ML-DFT (r2SCAN) predicts that the GaN(10-10)/Pt3In interface has an interfacial energy of 1.25 J/m^2. ML-DFT (r2SCAN) gives the AlAs(001)/Ru interface an interfacial energy of 1.42 J/m^2. ML-DFT (r2SCAN) predicts that the In2AsP(001)/Mo8P5 interface has an interfacial energy of 1.06 J/m^2. ML-DFT (r2SCAN) gives the GaSb(110)/Sc5Sn3 interface an interfacial energy of -0.29 J/m^2. ML-DFT (r2SCAN) gives TiSe on ZnTe(001) an interfacial energy of 0.50 J/m^2. ML-DFT (r2SCAN) gives ZrAs on InAlP2(110) an interfacial energy of 0.61 J/m^2. ML-DFT (r2SCAN) gives the CdZnTe2(001)/PdZn interface an interfacial energy of 0.93 J/m^2. ML-DFT (r2SCAN) predicts that the ZnO(0001)/AuGa2 interface has an interfacial energy of 0.69 J/m^2. ML-DFT (r2SCAN) predicts that YIn3 on Si(001), with segregated Te has an interfacial energy of 0.60 J/m^2. ML-DFT (r2SCAN) gives the ZnTe(001)/ErSi interface an interfacial energy of -0.08 J/m^2. ML-DFT (r2SCAN) predicts that the InP(001)/HfC interface has an interfacial energy of 0.62 J/m^2. ML-DFT (r2SCAN) predicts that the GaP(110)/ZrOs interface has an interfacial energy of 0.56 J/m^2. ML-DFT (r2SCAN) predicts that the InAlAs2(001)/CoAl interface has an interfacial energy of 1.39 J/m^2. ML-DFT (r2SCAN) gives VGe2 on AlGaN2(000-1) an interfacial energy of 2.01 J/m^2. ML-DFT (r2SCAN) gives ScSi on α-Ga2O3(11-20) an interfacial energy of -5.18 J/m^2. ML-DFT (r2SCAN) predicts that PtSi on ZnTe(001) has an interfacial energy of 0.83 J/m^2. ML-DFT (r2SCAN) gives the O-terminated diamond(111)/CuAl interface an interfacial energy of -5.74 J/m^2. ML-DFT (r2SCAN) gives the GaN(000-1)/LaPd5 interface an interfacial energy of 0.90 J/m^2. ML-DFT (r2SCAN) predicts that the c-BN(001)/MoSi2 interface has an interfacial energy of 4.64 J/m^2. ML-DFT (r2SCAN) predicts that the AlN(0001)/TaMoN interface has an interfacial energy of 0.63 J/m^2. ML-DFT (r2SCAN) predicts that Pd on 6H-SiC(000-1) has an interfacial energy of -0.65 J/m^2. ML-DFT (r2SCAN) predicts that the GaN(10-10)/RuAl interface has an interfacial energy of 1.93 J/m^2. ML-DFT (r2SCAN) predicts that CaMg2 on Ge(110) has an interfacial energy of -0.64 J/m^2. ML-DFT (r2SCAN) gives the BAs(001)/TaAl3 interface an interfacial energy of 1.36 J/m^2. ML-DFT (r2SCAN) predicts that the InAlP2(001)/Ta5As4 interface has an interfacial energy of 0.89 J/m^2. ML-DFT (r2SCAN) gives the GaN(0001)/PtSi interface an interfacial energy of 1.01 J/m^2. ML-DFT (r2SCAN) predicts that the SiGe(001)/Nb3Pb interface has an interfacial energy of 0.40 J/m^2. ML-DFT (r2SCAN) gives the AlP(001)/ScGa interface an interfacial energy of -0.27 J/m^2. ML-DFT (r2SCAN) gives the CdSe(0001)/Au3Cu interface an interfacial energy of 0.60 J/m^2. ML-DFT (r2SCAN) gives CoAl on O-terminated diamond(110) an interfacial energy of -1.73 J/m^2. ML-DFT (r2SCAN) gives the AlGaN2(0001)/VNi3 interface an interfacial energy of 2.01 J/m^2. ML-DFT (r2SCAN) predicts that the H-terminated diamond(001)/Ca2N interface has an interfacial energy of 0.72 J/m^2.